Estimates, from a fitted model

ML-estimated Debye temperature [kelvin]:
GdCo<sub>3</sub>: 266
SrGa<sub>0.54</sub>In<sub>0.46</sub>Ge: 246
Sm<sub>2</sub>Fe<sub>14</sub>Mg<sub>3</sub>: 347
PrI0.6Rh2.4: 208
CaCu<sub>13</sub>: 336
PtSb<sub>2</sub>Si<sub>3</sub>: 341
tetragonal GdGa<sub>2</sub>Ni<sub>2</sub>C (#139): 331
GaFe<sub>2</sub>: 394
LaGa<sub>2</sub>Pt<sub>2</sub>: 184
Ta2V2.44Si1.56: 386
orthorhombic Bi<sub>2</sub>Na<sub>4</sub>Zn (#20): 165
Ca7Ni3: 250
CsAuSe5: 132
GeLaOTe: 233
Al3Si: 433
Rb3Sb2Ge3: 164